Estimates, from a fitted model

Columns: ML-estimated Debye temperature [K]; ML-estimated melting point [kelvin]; ML-estimated bulk modulus [gigapascals]; ML-estimated formation enthalpy [eV atom⁻¹]
RuZr2 260, 1798, 140, -0.44
Li0.194LaCu0.776Ge2 317, 1396, 80, -0.65
EuCo2Ga9 296, 1036, 80, -0.37
SrCr2Fe2 287, 1313, 65, 0.14
MoNiP2 528, 1694, 190, -0.60
SrHfAlC 320, 1712, 80, -0.45
HoSe2 239, 1783, 80, -1.71
Y0.2La1.8Hg7 133, 993, 58, -0.44
SrNbAu 197, 1358, 77, -0.27
BaMn1.65Cd0.35S3 262, 1560, 51, -1.51
AgCo3 343, 1398, 150, 0.16
NaLi3FeSbO6 554, 1339, 110, -1.99
SrAsRh 240, 1538, 79, -0.92
Sr0.85Eu0.15Mn2P2 322, 1657, 57, -0.91
Si0.06Sn3.94P2.65 258, 806, 50, -0.14
CrCo3 558, 1611, 200, 0.04
Mo5Si0.2B2.8 564, 2556, 300, -0.39
SnPdSe3 167, 967, 28, -0.41
LaSn2Pd 227, 1502, 80, -0.86
Ba5Ga2As6 220, 1472, 40, -1.08
SrMg1.62Ga0.38 259, 884, 29, -0.19
ZrTi3O5 589, 2158, 180, -3.08
Fe0.72Mn0.28 447, 1607, 140, 0.00
Fe0.8Mn0.2Pt 306, 1776, 210, -0.29